Estimates from a network trained on simulations for materials that may not exist (not simulated directly)

Q: What does ML-r²SCAN+U give for MgVSiO4 [Pnma]?
A: The estimated VBM–CBM gap is 2.60 eV.